Machine-learning estimates, not calculations

The Br_O-Ni_i complex in monoclinic HfO2 was studied in ML-predicted HSE06, where its binding energy of the neutral pair equals 0.7 eV.